Machine-learning estimates

GdK₂O₈RbV₂ (C2/c) was studied in ML-r2SCAN meta-GGA, where its predicted band gap equals 3.8 eV. the iridium (100)–1L-TiS₃ interface was studied in ML-r2SCAN+rVV10, where its unrelaxed work of separation equals 3.1 J/m².